Neural-network predictions for known or invented materials.

* Pd2Au3Ge2 in C2/m: ML-r²SCAN speed of sound (transverse waves) 1.23 km s⁻¹
* LiTa5Mn3P6S8 in P-3m1: ML-r2SCAN+rVV10 speed of sound (transverse waves) 2.29 km s⁻¹